Estimates from a network trained on simulations (not simulated directly)

ML-r2SCAN+rVV10 run on TaW17MoS35 in Cm finished: average linear thermal expansivity at room temperature = 6.9 ×10⁻⁶ K⁻¹
ML-r2SCAN with HSE06's shift run on amorphous Nb34Mo24Te23Ta19 oxide (remark: a learned potential made the glass; this method failed a lab check) finished: predicted optical band gap Eg from the Tauc plot = 3.83 eV
ML-r2SCAN run on Si–Y–Ta–O–N glass (30.6 at.% Si, 2.9 at.% Y, 2.5 at.% Ta, 48 at.% O and 16 at.% N) (remark: a learned potential made the glass) finished: energy of formation per atom = -2.42 eV/atom
ML-HSE06+SOC run on junction between In0.125Al0.3125Ga0.5625As0.375P0.625 and Al0.875Ga0.125As0.8125P0.1875, coherently strained to (001)-oriented GaAs (remark: this method failed a lab check) finished: conduction band offset Ec(Al0.875Ga0.125As0.8125P0.1875) − Ec(In0.125Al0.3125Ga0.5625As0.375P0.625) = -0.14 eV
ML-r2SCAN run on TiCu2P2 in I4mm finished: rigidity modulus = 60 GPa
ML-HSE06 with spin-orbit coupling where it matters, over all directions run on Mg2Sb3SeO8 in C2 finished: electron band mass = 1.07 m₀
ML-r2SCAN run on Fe3Ta on amorphous Al2O3 (remark: a learned potential made the glass) finished: unrelaxed work of adhesion = 2.49 J m-2
ML-r2SCAN+rVV10 run on SbS glass (atomic ratio Sb:S = 28:72) (remark: a learned potential made the glass) finished: elastic modulus = 17.9 GPa
ML-r2SCAN run on RuCu2Ga3 in P4/mmm finished: predicted band gap = 0.00 eV
ML-GW (G0W0 from r2SCAN) run on Sr3AlP3 in Pnma finished: predicted band gap = 1.91 eV
ML-r2SCAN run on ScAlTiO5 in P1 finished: effective mass of a hole (m*h) = 3.2 m₀
ML-r2SCAN+U+rVV10 run on CaMn4(TeO3)4Cl2 in C2/c finished: electron band mass = 2.13 m₀